Surrogate-model predictions for known or invented materials (not simulated directly).

Task: estimate the ML-r2SCAN meta-GGA result for YCuSeS (P3m1).
Answer: static dielectric constant 14.4

Q: What does ML-r2SCAN meta-GGA give for GeInGaO4 (R3m)?
A: The static dielectric constant is 10.9.

Q: What does ML-r2SCAN+U give for Mn$_{2}$TiCaGe$_{2}$O$_{8}$ (P2/c)?
A: The static dielectric constant is 17.0.

Q: What does ML-r2SCAN meta-GGA give for ZnAg$_{2}$GeTeS$_{3}$ (Cm)?
A: The static dielectric constant is 10.9.

Task: estimate the ML-r2SCAN meta-GGA result for Mo$_{2}$Sr$_{3}$O$_{9}$ (R$\bar{3}$c).
Answer: static dielectric constant 19.2

Task: estimate the ML-r2SCAN and r2SCAN+rVV10 result for Bi$_{2}$YLaSe$_{2}$S$_{4}$ (Amm2).
Answer: static dielectric constant 40.9

Q: What does ML-r2SCAN+rVV10 give for SrTlBr$_{3}$ (R3c)?
A: The static dielectric constant is 8.6.

Q: What does ML-r2SCAN meta-GGA give for HgMgSrO$_{3}$ (P2$_{1}$)?
A: The static dielectric constant is 9.6.